## ordered CdTe0.5S0.5 [I-42d]
ML-HSE06 hybrid DFT results
predicted band gap Eg: 1.66 eV

## 1L-WSSe (Se side down) on a titanium disulfide electrode
ML-r2SCAN+rVV10 results
work per unit area to rigidly separate the interface: 0.30 J/m2